Estimated by a model fitted to DFT

Crystal	Functional	Remark	Result
TaRu(110)/AlInN₂(110) [wurtzite (10-10)] interface	ML-r2SCAN+rVV10	this method failed a lab check: work of separation	work of interfacial separation 3.14 J/m^2
I-42m V3S(101) on Cmcm ScGe(001)	ML-r2SCAN+rVV10	-	work of interfacial separation 2.83 J/m^2
Nb₂Se(100)/Ni(111) interface	ML-r2SCAN+rVV10	-	work of interfacial separation 3.08 J/m^2
Ti₃AlC(100)/Zr₃Te(100) interface	ML-r2SCAN+rVV10	-	work of interfacial separation 3.22 J/m^2
CaF₂(110)/CdP₂(100) interface	ML-r2SCAN+rVV10	-	work of interfacial separation 0.5 J/m^2
B₆As(011̄2)/cubic HfO₂(111) interface	ML-r2SCAN+rVV10	-	work of interfacial separation 1.88 J/m^2
Fe₃O₄(111)/InF₃(011̄2) interface	ML-r2SCAN+rVV10	this method failed a lab check: work of separation	work of interfacial separation 1.32 J/m^2
ZrRh₃(100)/Al(111) interface	ML-r2SCAN+rVV10	-	work of interfacial separation 5.36 J/m^2
ErMg(100)/CaGeN₂(100) interface	ML-r2SCAN+rVV10	this method failed a lab check: work of separation	work of interfacial separation 3.06 J/m^2
NaInS₂(101̄1)/SrMg₂As₂(0001) interface	ML-r2SCAN+rVV10	-	work of interfacial separation 0.67 J/m^2
Ir(111)/GaPO₄(101̄0) interface	ML-r2SCAN+rVV10	this method failed a lab check: work of separation	work of interfacial separation 0.83 J/m^2
Ru(0001)/Pd₂Ge(101̄0) interface	ML-r2SCAN+rVV10	-	work of interfacial separation 3.62 J/m^2
TiAl₃(112)/CaWO₄(001) interface	ML-r2SCAN+rVV10	this method failed a lab check: work of separation	work of interfacial separation 1.26 J/m^2
CoAl(110)/TaB₂(101̄1) interface	ML-r2SCAN+rVV10	-	work of interfacial separation 3.33 J/m^2
P6222 TaGe2(10-11) on P-3m1 ZrTe2(0001)	ML-r2SCAN+rVV10	-	work of interfacial separation 0.61 J/m^2
Mo(100)/KH(110) interface	ML-r2SCAN+rVV10	this method failed a lab check: work of separation	work of interfacial separation 1.12 J/m^2
P4132 Nb3Al2C(100) on P4132 Mo3Al2C(100)	ML-r2SCAN+rVV10	-	work of interfacial separation 5.23 J/m^2
WC(101̄1)/FeCo(110) interface	ML-r2SCAN+rVV10	-	work of interfacial separation 4.44 J/m^2
HfTe₅(010)/TaN(101̄0) (P6̄2m) interface	ML-r2SCAN+rVV10	-	work of interfacial separation 1.36 J/m^2
Sn(100)/CaZrO₃(001) interface	ML-r2SCAN+rVV10	this method failed a lab check: work of separation	work of interfacial separation 0.68 J/m^2
Pmmn Cu3Al(100) on Cmcm VB(111)	ML-r2SCAN+rVV10	-	work of interfacial separation 3.5 J/m^2
Sn(100) on a ScN(001) (rock salt type) substrate	ML-r2SCAN+rVV10	this method failed its lab check	work of separation (WoS) 0.76 J/m^2
Rh₂P(110)/MgGeP₂(100) interface	ML-r2SCAN+rVV10	this method failed a lab check: work of separation	work of interfacial separation 2.07 J/m^2
Ibam Ba2ZnSb2(011) on Cmm2 V2MoO8(010)	ML-r2SCAN+rVV10	-	work of interfacial separation 1.41 J/m^2
Fm-3m Ir(110) on P42/mnm FeF2(001)	ML-r2SCAN+rVV10	this method failed a lab check: work of separation	work of interfacial separation 1.59 J/m^2
LaNi₂(110)/Ti₂AlN(0001) interface	ML-r2SCAN+rVV10	-	work of interfacial separation 3.8 J/m^2
Pm-3n Nb3Sn(100) on P63/mmc Zr(10-10)	ML-r2SCAN+rVV10	-	work of interfacial separation 4.09 J/m^2
Pm-3n Mo3Ge(100) on Fm-3m Au(111)	ML-r2SCAN+rVV10	-	work of interfacial separation 2.97 J/m^2
Pnma MgB4(001) on P4/nmm BaHCl(001)	ML-r2SCAN+rVV10	-	work of interfacial separation 0.62 J/m^2
V₃Sn(110)/SnO₂(110) interface	ML-r2SCAN+rVV10	this method failed a lab check: work of separation	work of interfacial separation 3.8 J/m^2
CoSi(110)/Fe₃O₄(100) interface	ML-r2SCAN+rVV10	-	work of interfacial separation 2.03 J/m^2
R-3m Y2C(0001) on P-6m2 InSe(0001)	ML-r2SCAN+rVV10	this method failed a lab check: work of separation	work of interfacial separation 1.93 J/m^2